At the ML-HSE06 level, Na on Hg's site in Na2HgSnTe4 [I-42m] (remark: further charges may be stable) shows an acceptor ionization energy (0/-1) of 0.06 eV.
At the ML model of a learned potential level, Si-La-O-N glass (cation ratio Si:La = 77:23, N/(N+O) = 0.2) shows a mass density of 3.49 g cm⁻³.
At the ML-r²SCAN+U level, rhombohedral Mn2FeVO6 [R3] (remark: without LO-TO splitting) shows a top zone-centre optical mode of 687 cm-1.
According to ML-DD-RSH-CAM, a magnesium-for-aluminum substitution in triclinic ordered Ga1.75Al0.25O3 [P-1] (remark: further charges may be stable) has an acceptor ionization energy (0/-1) of 1.93 eV.
According to ML-r²SCAN, the (101) surface of Y2Hf2CuTe2 [I4/mmm] has a workfunction of 3.43 eV.
At the ML-r²SCAN level, the (023) surface of Nb6Ac5 [C2/m] shows an O adsorption energy (r2SCAN) of -3.15 eV.
At the ML-r²SCAN+U level, SrZn3(CO3)4 [R3] shows a modulus of rigidity (G) of 34.5 GPa.
At the ML-r²SCAN level, the (11-21) hexagonal ScRu3S2 surface [P6/mmm] shows a specific surface energy of 1.10 J m-2.
According to ML-r²SCAN+rVV10 with HSE06 band edges, Al3Sc(111) in contact with Nb2O5(100) has an n-type SBH of 0.32 eV.
At the ML-BEEF-vdW, on RPBE's structures level, the (0 1 0) monoclinic Ca2Ga2Ge surface [C2/m] shows a BEEF-vdW nitrogen adsorption energy E_ads of -0.54 eV.
At the ML model of the study of adsorption in HSE06 (starting from r²SCAN's structures) level, the (110) surface of CdCuBi [F-43m] shows a HSE06 adsorption energy of F of -0.28 eV.
At the ML-r²SCAN+rVV10 level, monoclinic (NH4)2MoO4 [C2/m] shows a hole effective mass of 7.5 m0.
According to ML-r²SCAN, cubic Sr3MgO [Pm-3m] has a heat of formation of -1.17 eV/atom.
According to ML-r²SCAN+rVV10, MoSSe monolayer (Se side down)/Al(111) has a Wad (unrelaxed) of 0.41 J m-2.
At the ML-r²SCAN level, amorphous Se73Ta18La9 oxynitride with 14% N (remark: a learned potential made the glass) shows a formation energy E_f of -1.82 eV/atom.
At the ML-r²SCAN level, rhombohedral RbCa4YMg2CdS9 [R3] shows a r2SCAN electronic dielectric constant of 4.83.
According to ML-r²SCAN, orthorhombic MgF2 [Pbca] has a r2SCAN electronic dielectric constant of 2.00.
According to ML-r²SCAN+D4, RuS4 [P21/c] has a bulk modulus of 45.4 GPa.
According to ML-r²SCAN+rVV10, monoclinic Ba8RhAg2 [C2/m] has a modulus of rigidity (G) of 5.5 GPa.
At the ML-r²SCAN+rVV10 level, Ta0.71Bi0.22Ba0.07Ox glass (remark: a learned potential made the glass) shows a mass density of 7.80 g cm⁻³.
According to ML-r²SCAN, the (121) surface of Sr2LaGeN [Pnma] has a specific surface energy of 0.76 J m-2.
At the ML-r²SCAN+rVV10 level, tetragonal MgIn2SnAs4 [I-42m] (at 300 K) shows a monoisotopic lattice thermal conductivity of 13.2 W/m-K.
According to ML-r²SCAN with HSE06 band edges, RuZn3 on ZnO(000-1) (remark: this method failed a lab check) has an n-type SBH of 0.01 eV.
According to ML-r²SCAN+rVV10, amorphous Ti49S37W14 oxide (remark: a learned potential made the glass) has a mass density of 3.73 g cm⁻³.